Approximate values from a learned model for possibly hypothetical materials (not calculations)

Formula  Symmetry  Case  Functional  Remark  Result
GaY on amorphous Al2O3  -  -  ML-r2SCAN meta-GGA  a learned potential made the glass; this method failed a lab check  effective work function (EWF) 3.41 eV
TaNbZnNi8  P42/mmc  -  ML-r2SCAN meta-GGA  -  K_0 222 GPa
Zn5Cu5Pd8  Immm  -  ML-r2SCAN meta-GGA  -  ρ(300 K) 4.04 μΩ·cm
ZnO-In2O3-WO3 glass (14.3 mol% In2O3 and 11.4 mol% WO3, balance ZnO)  -  -  ML-r2SCAN meta-GGA  a learned potential made the glass  static dielectric constant 15.5
PtBi2 on ZnO(0001)  -  -  ML-r2SCAN with HSE06 band edges  this method failed a lab check  n-type Schottky barrier -0.46 eV
lanthanum vanadate  No. 141  La vacancy hopping, ion charge: 3, path: the easiest  ML-r2SCAN on a learned potential's paths  -  diffusion barrier 1.99 eV
Pd6PtCu2  No. 136  -  ML-r2SCAN meta-GGA  -  plasma energy ħω_p 4.51 eV
(112) PdCo3 surface  No. 65  -  ML-r2SCAN meta-GGA  -  work function 4.77 eV
(100) TiIr2Zn surface  No. 123  -  ML-RPBE  -  CO adsorption energy (RPBE) -1.87 eV
In2WO6  P321  -  ML-r2SCAN meta-GGA  -  K_0 170 GPa
largely disordered Ga3Re/amorphous HfO2 interface  -  -  ML-r2SCAN meta-GGA  a learned potential made the glass; this method failed a lab check  effective work function (EWF) 3.88 eV
BaAsSe3  P21/c  N on Se's site  ML-r2SCAN+rVV10 with HSE06 band edges  further charges may be stable  transition level ε(-1/0) measured from the VBM 0.92 eV